Surrogate-model predictions

## RuP₂(010)/Sm₂O₂S(011̄1)
surrogate r2SCAN+rVV10 results
interfacial work of separation: 0.83 J/m2

## Rh(100)/PtGe(101)
surrogate r2SCAN+rVV10 results
interfacial work of separation: 3.92 J/m2

## TiAlN₂(001) [rock salt (100)]/WB₂(101̄2)
surrogate r2SCAN+rVV10 results
interfacial work of separation: 3.48 J/m2

## cubic CdSe(110)/LuPO₄(100)
surrogate r2SCAN+rVV10 results
interfacial work of separation: 0.69 J/m2

## Ir(100)/AlInAs₂(100) [zincblende (110)]
surrogate r2SCAN+rVV10 results
remark: this method failed a lab check: work of separation
interfacial work of separation: 3.58 J/m2

## Al(111) on MoN(10−11) (δ-MoN structure)
surrogate r2SCAN+rVV10 results
remark: this method has passed no lab check, and failed one on pairs that react
interfacial work of separation: 2.97 J/m2

## Fm-3m Ir2P(110) on Pm-3m FeCo(110)
surrogate r2SCAN+rVV10 results
interfacial work of separation: 4.51 J/m2

## Nb₂Se₃(101̄)/CoGa(110)
surrogate r2SCAN+rVV10 results
interfacial work of separation: 1.03 J/m2

## β-W(110)/AlN(101̄0)
surrogate r2SCAN+rVV10 results
remark: this method failed a lab check: work of separation
interfacial work of separation: 2.78 J/m2

## AgBr(111)/InP(111)A
surrogate r2SCAN+rVV10 results
interfacial work of separation: 1.08 J/m2

## Ta₂N(101̄0)/AcH₂(111)
surrogate r2SCAN+rVV10 results
interfacial work of separation: 2.42 J/m2

## Nb(111)/NbIr(110)
surrogate r2SCAN+rVV10 results
interfacial work of separation: 4.96 J/m2